A fitted model's guesses for known or invented materials.

When tetragonal Mo5Ge3(100)/orthorhombic MgSiN2(010) is calculated with ML-r2SCAN+rVV10 (remark: this method failed a lab check), the work of interfacial separation is 1.9 J/m². When R-3c GaBO3(10-14) on R32 Ga7Te10(01-12) is calculated with ML-r2SCAN+rVV10 (remark: this method failed a lab check), the work of interfacial separation is 0.5 J/m². When CaCu5-type ThIr5(0001)/cubic NdB6(111) is calculated with ML-r2SCAN+rVV10 (remark: this method failed a lab check), the work of interfacial separation is 4.1 J/m². We ran ML-r2SCAN+rVV10 on hexagonal K3P(10-10)/tetragonal BaMoO4(001) (remark: this method failed a lab check) and found that its work of interfacial separation is 0.4 J/m². When C2/c ZnSiO3(100) on P63/mmc Ru(0001) is calculated with ML-r2SCAN+rVV10 (remark: this method failed a lab check), the work of interfacial separation is 1.7 J/m². When P-4m2 Si3Ge(112) [diamond structure (110)] on P21/c SrBiO3(10-1) is calculated with ML-r2SCAN+rVV10 (remark: this method failed a lab check), the work of interfacial separation is 3.1 J/m². We ran ML-r2SCAN+rVV10 on orthorhombic Mg2SiO4(010)/cubic RbBr(110) (remark: this method failed a lab check) and found that its work of interfacial separation is 0.7 J/m². When Pm-3m NiAl(110) on P63/mmc Zn(0001) is calculated with ML-r2SCAN+rVV10 (remark: this method failed a lab check), the work of interfacial separation is 1.9 J/m². We ran ML-r2SCAN+rVV10 on Fm-3m Yb(111) on P21/c As2Se3(010) (remark: this method failed a lab check) and found that its work of interfacial separation is 2.9 J/m². When hexagonal Nb2AlC(0001)/face-centered cubic Pd(111) is calculated with ML-r2SCAN+rVV10 (remark: this method failed a lab check), the work of interfacial separation is 5.6 J/m². When orthorhombic Sr2Ge(100)/rhombohedral RhF3(01-12) is calculated with ML-r2SCAN+rVV10 (remark: this method failed a lab check), the work of interfacial separation is 3.3 J/m². When R-3m Sb2Te3(0001) on Fm-3m SrS(100) is calculated with ML-r2SCAN+rVV10 (remark: this method failed a lab check), the work of interfacial separation is 0.3 J/m². When MAX-phase Ti2GaN(0001)/hexagonal MoP(10-10) is calculated with ML-r2SCAN+rVV10 (remark: this method failed a lab check), the work of interfacial separation is 5.1 J/m². When tetragonal TiAl(001)/trigonal PtSe2(0001) is calculated with ML-r2SCAN+rVV10 (remark: this method failed a lab check), the work of interfacial separation is 2.9 J/m². When orthorhombic ThSe2(101)/orthorhombic Zn2SnO4(010) [spinel (110)] is calculated with ML-r2SCAN+rVV10 (remark: this method failed a lab check), the work of interfacial separation is 1.5 J/m². When cubic LaRh2(110)/wurtz-stannite AgCd2GaS4(100) is calculated with ML-r2SCAN+rVV10 (remark: this method failed a lab check), the work of interfacial separation is 2.1 J/m². We ran ML-r2SCAN+rVV10 on tetragonal SnO(001)/rhombohedral RbHoS2(10-14), coincidence cell 2 (remark: this method failed a lab check) and found that its work of interfacial separation is 0.3 J/m². We ran ML-r2SCAN+rVV10 on cubic SnTe(100)/cubic PtSn2(110) (remark: this method failed a lab check) and found that its work of interfacial separation is 0.8 J/m². We ran ML-r2SCAN+rVV10 on tetragonal Si3Ge(112) [diamond structure (110)]/rhombohedral Zr3O(10-11) (remark: this method failed a lab check) and found that its work of interfacial separation is 3.3 J/m². We ran ML-r2SCAN+rVV10 on cubic ZrRu(100)/orthorhombic BaMgF4(010) (remark: this method failed a lab check) and found that its work of interfacial separation is 0.8 J/m². When P63/mmc BN(0001) on P4/mmm Sr2Nb5O9(001), fit 2 is calculated with ML-r2SCAN+rVV10 (remark: this method failed a lab check), the work of interfacial separation is 0.5 J/m². We ran ML-r2SCAN+rVV10 on face-centered cubic Pd(110)/rhombohedral CuGaO2(01-12) (remark: this method failed a lab check) and found that its work of interfacial separation is 1.6 J/m². When L-Mg2NF(001)/cubic GaSb(110), coincidence cell 2 is calculated with ML-r2SCAN+rVV10 (remark: this method failed a lab check), the work of interfacial separation is 0.5 J/m². We ran ML-r2SCAN+rVV10 on hexagonal TaB2(10-11)/monoclinic As2Te3(001) (remark: this method failed a lab check) and found that its work of interfacial separation is 1.0 J/m².